Formula & Symmetry & Theory & Im ε$_{inter}$ at ħω = 5 eV \\
\hline
Ga$_2$ZnIr$_4$Ni & P4/mmm & ML-DFT-r2SCAN & 6.55 \\
Ba3Au9Ge2 & Immm & ML-DFT-r2SCAN & 5.56 \\
CuGaSi2 & Cmmm & ML-DFT-r2SCAN & 9.9 \\
Y8Mg3NbCu12Ge16 & Amm2 & ML-DFT-r2SCAN & 9.0 \\
SnInTi & R$\bar{3}$m & ML-DFT-r2SCAN & 9.6 \\
Hf4NbRhBi2 & I4/mcm & ML-r2SCAN+rVV10 & 12.1 \\
Ru$_7$AgAl$_{22}$Ba$_7$ & P4mm & ML-DFT-r2SCAN & 6.12 \\
Ga$_5$Al$_7$ & C2/m & ML-DFT-r2SCAN & 1.03 \\
Sc8CP3Se3 & R-3m & ML-DFT-r2SCAN & 8.46 \\
MgTiIn4 & I4/mcm & ML-DFT-r2SCAN & 5.24 \\
Ga$_2$Pd$_5$Ni & Pbam & ML-DFT-r2SCAN & 6.05 \\
Zr3SbS8 & R-3m & ML-r2SCAN+rVV10 & 8.8 \\
Ba2GeAsP & P21/m & ML-r2SCAN+rVV10 & 7.40 \\
Ga$_9$ZrY$_2$ & P4/mmm & ML-DFT-r2SCAN & 8.21 \\
Zn$_5$Co$_6$Ti & Cmmm & ML-DFT-r2SCAN & 7.90 \\
Be$_{10}$FeB$_9$PtW$_4$ & Fmmm & ML-DFT-r2SCAN & 10.3 \\
CrMoTi$_2$B$_8$ & R3m & ML-DFT-r2SCAN & 9.7 \\
Ti$_3$Ta$_5$Ra$_2$P$_9$ & Immm & ML-DFT-r2SCAN & 9.6 \\
TiScS$_3$ & P$\bar{6}$c2 & ML-DFT-r2SCAN & 8.22 \\
AlNi$_4$W$_3$ & P4/mmm & ML-DFT-r2SCAN & 11.6 \\
Zn$_3$Au$_5$La$_4$ & Pm & ML-DFT-r2SCAN & 7.33 \\
Al$_2$GaY$_2$ & C2/m & ML-DFT-r2SCAN & 9.0 \\
Y8S7 & Fm-3m & ML-r2SCAN+rVV10 & 3.30 \\
Mn$_2$Ag$_3$Sr & P6/mmm & ML-DFT-r2SCAN & 4.11 \\
Pt$_{12}$Sn$_8$ZnCa$_5$Sr$_6$ & Ima2 & ML-DFT-r2SCAN & 6.09 \\
AlSr$_2$SbP & P2$_1$/m & ML-r2SCAN+rVV10 & 7.54 \\
La3Zn9Rh2 & Immm & ML-DFT-r2SCAN & 7.14 \\
CuPtLa$_2$Ge$_4$ & Amm2 & ML-DFT-r2SCAN & 8.9 \\
Ca4Ni3(CN)2C & C2/m & ML-DFT-r2SCAN & 3.64 \\
Co$_4$ErSb$_{12}$ & Im$\bar{3}$ & ML-DFT-r2SCAN & 8.32 \\
CaLa2Au3 & P4/mmm & ML-DFT-r2SCAN & 8.07 \\
Zn$_2$Ni$_5$Mn & I4/mmm & ML-DFT-r2SCAN & 6.99 \\